Estimated by a model fitted to DFT

Calculations on Fm-3m Fe3Al(110) on C2/m Ga4GeO8(001) with ML-estimated r²SCAN+rVV10 (remark: this method failed a lab check: work of separation) yield a work of separation of 2.69 J/m².
With ML-estimated r²SCAN+rVV10, we obtain for a Pm-3n W(111)/Fm-3m PbF2(111) junction (remark: this method failed a lab check: work of separation) a work of separation of 1.74 J/m².
With ML-estimated r²SCAN+rVV10, we obtain for a P6/mmm SrPd5(0001)/R-3 MgPdF6(01-12) junction (remark: this method failed a lab check: work of separation) a work of separation of 2.72 J/m².
With ML-estimated r²SCAN+rVV10, we obtain for Pnma MoO3(100) on Fm-3m MnSe(100) a work of separation of 0.81 J/m².
With ML-estimated r²SCAN+rVV10, we obtain for a Fm-3m Au(100)/Fd-3m PrPt2(100) junction a work of separation of 2.92 J/m².
With ML-estimated r²SCAN+rVV10, we obtain for a P-3m1 SiTe2(10-10)/P2/c LuTaO4(010) junction (remark: this method failed a lab check: work of separation) a work of separation of 0.29 J/m².
With ML-estimated r²SCAN+rVV10, we obtain for a Fm-3m Cu(111)/F-43m SiC(110) junction (remark: this method failed a lab check: work of separation) a work of separation of 2.87 J/m².
With ML-estimated r²SCAN+rVV10, we obtain for Pm-3m VIr3(110) on Fdd2 Y3Ge5(010) a work of separation of 3.74 J/m².